These calculated values have been blurred a little, so none is exact

| formula | symmetry | system | method | binding energy of the complex (H_i^{1+} + O_i^{0} → (H_i-O_i)^{1+}, energy released on pairing) [eV] |
|---|---|---|---|---|
| monoclinic hafnium oxide | P21/c | O_i–H_i complex | approximate HSE06 | 0.22 |